Surrogate-model predictions

{"formula": "hexagonal V2AlC(10-10) on hexagonal Hf(0001)", "xc": "estimated r²SCAN+rVV10", "interface separation energy [J/m^2]": 3}
{"formula": "orthorhombic Sr3GeO(100) on t-ZrO2(100)", "xc": "estimated r²SCAN+rVV10", "interface separation energy [J/m^2]": 1.2}
{"formula": "hexagonal HfB2(0001) on hexagonal Ta2AlC(0001)", "xc": "estimated r²SCAN+rVV10", "interface separation energy [J/m^2]": 7.9}
{"formula": "orthorhombic Fe3Al2Si4(021) on γ-Ni(100)", "xc": "estimated r²SCAN+rVV10", "interface separation energy [J/m^2]": 5.2}
{"formula": "P-62m TaN(10-10) on P21/c Sr2B2O5(100)", "xc": "estimated r²SCAN+rVV10", "remark": "this method failed a lab check: work of separation", "interface separation energy [J/m^2]": 1.8}
{"formula": "Pnma IrGe(011) on Fm-3m CoSi2(110)", "xc": "estimated r²SCAN+rVV10", "interface separation energy [J/m^2]": 3.2}
{"formula": "cubic ScS(100) on half-Heusler HoNiSb(110)", "xc": "estimated r²SCAN+rVV10", "remark": "this method failed a lab check: work of separation", "interface separation energy [J/m^2]": 1.3}
{"formula": "orthorhombic LaRh(111) on orthorhombic Nb3B4(001)", "xc": "estimated r²SCAN+rVV10", "interface separation energy [J/m^2]": 3.1}
{"formula": "P63/mmc Ru(10-10) on P63/mmc Be(0001)", "xc": "estimated r²SCAN+rVV10", "interface separation energy [J/m^2]": 4.6}
{"formula": "orthorhombic CuSe2(001) on cubic PmPo(100)", "xc": "estimated r²SCAN+rVV10", "interface separation energy [J/m^2]": 1.4}
{"formula": "orthorhombic MoGe2(101) on orthorhombic Pt2Ge3(100)", "xc": "estimated r²SCAN+rVV10", "interface separation energy [J/m^2]": 2.6}
{"formula": "cubic Laves phase NdMg2(100) on cubic Ba3SnO(100)", "xc": "estimated r²SCAN+rVV10", "interface separation energy [J/m^2]": 1.3}
{"formula": "B1 TbTe(100) on tetragonal Zr2Si(101)", "xc": "estimated r²SCAN+rVV10", "interface separation energy [J/m^2]": 1.6}
{"formula": "tetragonal Ba2Nb5O9(001) on monoclinic MoO2(010)", "xc": "estimated r²SCAN+rVV10", "interface separation energy [J/m^2]": 2.1}
{"formula": "I4/mcm CuAl2(110) on Pm-3m PrHg(111)", "xc": "estimated r²SCAN+rVV10", "interface separation energy [J/m^2]": 2.3}
{"formula": "P6/mmm FeSn(0001) on P42/mnm MgF2(100)", "xc": "estimated r²SCAN+rVV10", "remark": "this method failed a lab check: work of separation", "interface separation energy [J/m^2]": 0.4}
{"formula": "Mn5Si3-type Y5Si3(0001) on zinc-blende BN(111)A", "xc": "estimated r²SCAN+rVV10", "remark": "this method failed a lab check: work of separation", "interface separation energy [J/m^2]": 2.6}
{"formula": "R3c ZnSnO3(11-20) on P42/mnm MgF2(100)", "xc": "estimated r²SCAN+rVV10", "interface separation energy [J/m^2]": 2.1}
{"formula": "Ga(010) on Al2O3(11−20) (corundum structure)", "xc": "estimated r²SCAN+rVV10", "remark": "this method failed a lab check: a work of adhesion's change between two substrates", "work of interfacial separation per unit area [J/m^2]": 1}
{"formula": "P6/mmm HfB2(0001) on Fddd Ag2SO4(011)", "xc": "estimated r²SCAN+rVV10", "remark": "this method failed a lab check: work of separation", "interface separation energy [J/m^2]": 2.8}
{"formula": "SnO2(100) covered by Sr(001)", "xc": "estimated r²SCAN+rVV10", "remark": "this method failed a lab check: a work of adhesion's change between two substrates", "work of interfacial separation per unit area [J/m^2]": 2.3}
{"formula": "MgCu2-type YPt2(100) on orthorhombic YGe3(010)", "xc": "estimated r²SCAN+rVV10", "interface separation energy [J/m^2]": 3.1}
{"formula": "B-terminated MoB2(0001) covered by W(110)", "xc": "estimated r²SCAN+rVV10", "remark": "this method has passed no lab check, and failed one on pairs that react", "work of interfacial separation per unit area [J/m^2]": 5.2}
{"formula": "CaWO4(001) covered by La(001)", "xc": "estimated r²SCAN+rVV10", "remark": "this method failed a lab check: a work of adhesion's change between two substrates", "work of interfacial separation per unit area [J/m^2]": 1.2}